These calculated values have been blurred a little, so none is exact.

Our approximate r2SCAN+rVV10 estimate of the ideal work of separation (unrelaxed) for the Sn(100)–monolayer arsenene interface is 0.01 J/m^2.
With the approximate hybrid DFT (HSE06) functional, the metastable double donor level (2+/+) below E_c for a Si_Hf-V_O pair in HZO (Pc, No. 7, an ordered alloy) works out to 1.84 eV.
[approximate DFT (r2SCAN)] The binding energy of the complex ((Ge_Ga–V_Ga)⁰ from Ge_Ga⁺ + V_Ga⁻, positive means attraction) for a Ge_Ga-V_Ga pair in wurtzite gallium(III) nitride (P63mc, No. 186) is about 0.84 eV.
Approximate hybrid DFT (HSE06) predicts the E_m in the (0 0 1) plane for Hf migration by the interstitial mechanism in La2O3 (P-3m1, hexagonal, charge +4) to be 1.18 eV.
The energy difference ΔE for Si-site substitution in bulk-like Si, measured from the main interface site for Sb replacing Ge or Si at the interface between Si0.75Ge0.25 and the Si(110) substrate (1.19×10¹⁴ per cm²) (remark: the alloy is an ordered stand-in), according to approximate DFT (r2SCAN), is about 0.0 eV.
What does approximate r2SCAN+rVV10 with HSE06 band edges give for the CBO (V2O5 − KAuO2) of the V2O5(001)/KAuO2(011) interface? -1.19 eV.
The ΔE_seg (bulk reference) obtained with approximate r2SCAN (VASP, relaxed, spin orbit: False) for Sb_Ge at the a-Ti0.50(Si,Ge)0.50/Si0.5Ge0.5 contact (plane 4, site 3, 2 Ge + 2 Si neighbours, sample 10) is -0.42 eV.
With approximate DFT (r2SCAN), the solute-vacancy binding energy (positive = attractive) for vacancy-assisted diffusion of substitutional Al on Ti sites in hcp titanium (P63/mmc, No. 194) is 0.0 eV.
